# Values estimated by a neural network for possibly hypothetical materials

At the ML-r2SCAN level, (Ti,Rb)O$_x$-inserted amorphous SiO$_2$/HfO$_2$ (inserted cations: 75% Ti, 25% Rb) (remark: a learned potential made the glass; this method failed a lab check; the HfO2 is largely crystalline) shows a V$_t$ shift of -0.692 V.

At the ML-r2SCAN level, (P,Nb)O$_x$-inserted amorphous SiO$_2$/HfO$_2$ (inserted cations: 50% P, 50% Nb) (remark: a learned potential made the glass; this method failed a lab check; the HfO2 is largely crystalline) shows a V$_t$ shift of -0.392 V.

At the ML-r2SCAN level, amorphous SiO2/HfO2 with an oxide layer of 50% Sc and 50% Tl (remark: a learned potential made the glass; this method failed a lab check; the HfO2 is largely crystalline) shows a V$_t$ shift of -0.715 V.

According to ML-r2SCAN, (Fe,V)O$_x$-inserted amorphous SiO$_2$/HfO$_2$ (inserted cations: 50% Fe, 50% V) (remark: a learned potential made the glass; this method failed a lab check; the HfO2 is largely crystalline) has a V$_t$ shift of -0.205 V.

According to ML-r2SCAN, (Lu,La)O$_x$-inserted amorphous SiO$_2$/HfO$_2$ (inserted cations: 75% Lu, 25% La) (remark: a learned potential made the glass; this method failed a lab check; the HfO2 is largely crystalline) has a V$_t$ shift of -0.348 V.

At the ML-r2SCAN level, amorphous SiO2/HfO2 with an oxide layer of 75% Ca and 25% Zr (remark: a learned potential made the glass; this method failed a lab check; the HfO2 is largely crystalline) shows a V$_t$ shift of -0.691 V.

According to ML-r2SCAN, (Sc,Ba)O$_x$-inserted amorphous SiO$_2$/HfO$_2$ (inserted cations: 75% Sc, 25% Ba) (remark: a learned potential made the glass; this method failed a lab check; the HfO2 is largely crystalline) has a V$_t$ shift of -0.560 V.

At the ML-r2SCAN level, the amorphous SiO$_2$/HfO$_2$ interface with 3.6×10¹⁴ thulium atoms per cm² added as an oxide layer (remark: a learned potential made the glass; this method failed a lab check; the HfO2 is largely crystalline) shows a V$_t$ shift of -0.244 V.

According to ML-r2SCAN, amorphous SiO2/HfO2 with an oxide layer of 75% Lu and 25% Ti (remark: a learned potential made the glass; this method failed a lab check; the HfO2 is largely crystalline) has a V$_t$ shift of -0.150 V.

At the ML-r2SCAN level, amorphous SiO2/HfO2 with an oxide layer of Sc (remark: a learned potential made the glass; this method failed a lab check; the HfO2 is largely crystalline) shows a V$_t$ shift of -0.118 V.

At the ML-r2SCAN level, (Hg,Sr)O$_x$-inserted amorphous SiO$_2$/HfO$_2$ (inserted cations: 50% Hg, 50% Sr) (remark: a learned potential made the glass; this method failed a lab check; the HfO2 is largely crystalline) shows a V$_t$ shift of -1.068 V.

At the ML-r2SCAN level, amorphous SiO2/HfO2 with an oxide layer of 75% Gd and 25% V (remark: a learned potential made the glass; this method failed a lab check; the HfO2 is largely crystalline) shows a V$_t$ shift of -0.342 V.

At the ML-r2SCAN level, the amorphous SiO$_2$/HfO$_2$ interface with 10.9×10¹⁴ boron atoms per cm² added as an oxide layer (remark: a learned potential made the glass; this method failed a lab check; the HfO2 is largely crystalline) shows a V$_t$ shift of -0.140 V.

According to ML-r2SCAN, (Y,In)O$_x$-inserted amorphous SiO$_2$/HfO$_2$ (inserted cations: 75% Y, 25% In) (remark: a learned potential made the glass; this method failed a lab check; the HfO2 is largely crystalline) has a V$_t$ shift of -0.330 V.

According to ML-r2SCAN, (Sn,Tb)O$_x$-inserted amorphous SiO$_2$/HfO$_2$ (inserted cations: 75% Sn, 25% Tb) (remark: a learned potential made the glass; this method failed a lab check; the HfO2 is largely crystalline) has a V$_t$ shift of -0.108 V.

At the ML-r2SCAN level, (Ba,Ra)O$_x$-inserted amorphous SiO$_2$/HfO$_2$ (inserted cations: 75% Ba, 25% Ra) (remark: a learned potential made the glass; this method failed a lab check; the HfO2 is largely crystalline) shows a V$_t$ shift of -1.321 V.